SrO (Fm-3m), Cl atom occupying an O lattice site, in the growth that favours it most by ML-r2SCAN+rVV10 with HSE06 band edges (remark: further charges may be stable) -> ΔEf(q = -1) with the Fermi energy at the VBM 7.81 eV
MgAl2SiN4 (I-42m), Pm on Mg's site, in the growth that favours it most by ML-r2SCAN with HSE06 band edges (remark: further charges may be stable) -> ΔEf(q = -1) with the Fermi energy at the VBM 8.69 eV
Zn2P2O7 (C2/m), N on O's site, in the growth that favours it most by ML-r2SCAN with HSE06 band edges (remark: further charges may be stable) -> ΔEf(q = -1) with the Fermi energy at the VBM 4.00 eV
AgMgAlTe3 (Cm), Ag monovacancy, in the growth that favours it most by ML-r2SCAN+rVV10 with HSE06 band edges (remark: further charges may be stable) -> ΔEf(q = -1) with the Fermi energy at the VBM 0.72 eV
TiSiO4 (Cmmm), N atom occupying an O lattice site, in the growth that favours it most by ML-r2SCAN with HSE06 band edges (remark: further charges may be stable) -> ΔEf(q = -1) with the Fermi energy at the VBM 4.13 eV
Bi3Ga5O12 (Ia-3d), Li atom occupying a Bi lattice site, in the growth that favours it most by ML-r2SCAN with HSE06 band edges (remark: further charges may be stable) -> ΔEf(q = -1) with the Fermi energy at the VBM 3.49 eV
Y2Mg4C3Se (P2), Y on the Mg site, in the growth that favours it most by ML-r2SCAN with HSE06 band edges (remark: further charges may be stable) -> ΔEf(q = -1) with the Fermi energy at the VBM 3.22 eV
Cu2GeS3 (Cc), Cu monovacancy, in the growth that favours it most by ML-r2SCAN with HSE06 band edges (remark: further charges may be stable) -> ΔEf(q = -1) with the Fermi energy at the VBM 0.89 eV